Al1 Au1 Pd4 (#123) by ML-DFT (r2SCAN) -> C66 50.8 GPa